At the ML-r2SCAN meta-GGA level, triclinic ordered Na₀.₅Li₀.₅GaSiS₄ (space group P1̄) shows an effective hole mass of 3.02 m_0.

According to ML-r2SCAN meta-GGA, Sr5Nb4O15 (space group P-3m1) has an effective hole mass of 3.4 m_0.

According to ML-r2SCAN meta-GGA, trigonal Sr₂CaH₆ (space group P3̄m1) has an effective hole mass of 0.50 m_0.

At the ML-r2SCAN meta-GGA level, trigonal LiTlSnF₆ (space group P3̄1c) shows an effective hole mass of 1.38 m_0.

At the ML-r2SCAN meta-GGA level, monoclinic La₂WO₄(TeO₃)₂ (space group C2/c) shows an effective hole mass of 3.9 m_0.

According to ML-r²SCAN+rVV10, orthorhombic ordered K₀.₇₅Rb₀.₂₅Br (space group Cmmm) has an effective hole mass of 2.97 m_0.

At the ML-r²SCAN+rVV10 level, CsRbSn2O3 (space group R-3m) shows an effective hole mass of 0.33 m_0.

According to ML-r2SCAN meta-GGA, monoclinic KCu₃WS₄ (space group P2₁) has an effective hole mass of 1.76 m_0.

At the ML-r²SCAN+rVV10 level, Cs4Re2Br3Cl3O6 (space group P1) shows an effective hole mass of 12.2 m_0.

According to ML-r2SCAN meta-GGA, monoclinic Sr₂OF₂ (space group C2/m) has an effective hole mass of 9.1 m_0.

According to ML-r²SCAN+rVV10, monoclinic CsAuSnSe₃ (space group C2/m) has an effective hole mass of 1.02 m_0.

According to ML-r2SCAN meta-GGA, triclinic RbC₄O₄N₃H₂ (space group P1̄) has an effective hole mass of 14.5 m_0.

According to ML-r2SCAN meta-GGA, tetragonal Cd₃(SN₃)₂Cl₂ (space group P4bm) has an effective hole mass of 2.94 m_0.

According to ML-r²SCAN+U, orthorhombic K₂InMoF₆ (space group Pmc2₁) has an effective hole mass of 4.7 m_0.

According to ML-r2SCAN meta-GGA, Ag7NbF12 (space group R-3) has an effective hole mass of 7.9 m_0.

At the ML-r²SCAN+rVV10 level, triclinic BaGeO₂(SO₄) (space group P1̄) shows an effective hole mass of 4.5 m_0.

According to ML-r²SCAN+rVV10, orthorhombic SrGdCuSe₂Te (space group Cmcm) has an effective hole mass of 0.66 m_0.

At the ML-r2SCAN meta-GGA level, RbVO2(IO3)2 (space group P21/c) shows an effective hole mass of 8.1 m_0.

At the ML-HSE06 with spin-orbit coupling where it matters, averaged at 300 K level, monoclinic Cs₂Rb₅TeH₇ (space group P2₁) shows an avg. m_h* at the HSE06 level of 2.59 m_0.

At the ML-r²SCAN+rVV10 level, triclinic SiAg₅As₂Se₅S₃ (space group P1̄) shows an effective hole mass of 1.66 m_0.

According to ML-r²SCAN+rVV10, monoclinic Ca₆AsP₂I₃ (space group C2/m) has an effective hole mass of 2.04 m_0.

According to ML-r2SCAN meta-GGA, monoclinic Cs₈Sb₂Te (space group P2₁/c) has an effective hole mass of 3.4 m_0.

According to ML-r²SCAN+rVV10, trigonal Tl₂Mg₃Te₄ (space group P3̄m1) has an effective hole mass of 0.43 m_0.

At the ML-r²SCAN+rVV10 level, tetragonal Ba₅Bi₂OTe (space group P4/mmm) shows an effective hole mass of 0.305 m_0.